Formula; Theory; Remark; Result
Cd0.375Zn0.625S0.3125Se0.6875/In0.125Al0.875As0.125Sb0.875 on InAs(110); ML-HSE06 + SOC; this method failed a lab check; valence band offset of Cd0.375Zn0.625S0.3125Se0.6875 with respect to In0.125Al0.875As0.125Sb0.875 -1.2 eV
interface of GaP with InxGa1−xP (x = 0.25), coherently strained to (001)-oriented AlSb; ML-HSE06 + SOC; this method failed a lab check; valence band offset of GaP with respect to In0.25Ga0.75P 0.1 eV
interface of AlAs1−xSbx (x = 0.4375) with Al0.25Ga0.75As0.375P0.625, coherently strained to (001)-oriented GaAs; ML-HSE06 + SOC; this method failed a lab check; valence band offset of AlAs0.5625Sb0.4375 with respect to Al0.25Ga0.75As0.375P0.625 0.5 eV
interface of GaAs1−xSbx (x = 0.5) with Al0.625Ga0.375As0.8125Sb0.1875, coherently strained to (110)-oriented InP; ML-HSE06 + SOC; this method failed a lab check; valence band offset of GaAs0.5Sb0.5 with respect to Al0.625Ga0.375As0.8125Sb0.1875 0.4 eV
interface of InxGa1−xAs (x = 0.5625) with InxAl1−xAs (x = 0.9375), coherently strained to (001)-oriented GaAs0.0625Sb0.9375; ML-HSE06 + SOC; this method failed a lab check; valence band offset of In0.5625Ga0.4375As with respect to In0.9375Al0.0625As 0.2 eV
interface of InAs1−xPx (x = 0.375) with HgxMg1−xSe (x = 0.4375), coherently strained to (110)-oriented InP; ML-HSE06 + SOC; this method failed a lab check; valence band offset of InAs0.625P0.375 with respect to Hg0.4375Mg0.5625Se 0.8 eV
Al0.875Ga0.125As/Si0.90625Sn0.09375 on AlAs0.8125P0.1875(001); ML-HSE06 + SOC; this method failed a lab check; valence band offset of Al0.875Ga0.125As with respect to Si0.90625Sn0.09375 -0.5 eV
In0.75Ga0.25As/GaSb on In0.75Al0.25As(001); ML-HSE06 + SOC; this method failed a lab check; valence band offset of In0.75Ga0.25As with respect to GaSb -0.7 eV